Calculated results with some random noise added

Compound  Symmetry  Case  Functional  CBM-referenced depth of ε(+1/0) [eV]
θ-Al2O3  C2/m  Ga on Al's site next to a vacancy of Al  approximate HSE06  6.07